ML-r2SCAN gives Sr₄In₂Co (R3̄m) an average interband ε₂ between 800 and 2500 nm of 28.4.
ML-r2SCAN+rVV10 gives BaGdAuSe₃ (Cmcm) (T/K = 300) an isochoric heat capacity Cv of 1.51 MJ/(m³ K).